Neural-network predictions for materials that may not exist (not simulated directly):

We ran ML-HSE06 with spin-orbit coupling where it matters, over all directions on CdGeMoO5 (P21/c) (carriers: electrons) and found that its effective mass of electrons is 2.47 m_e.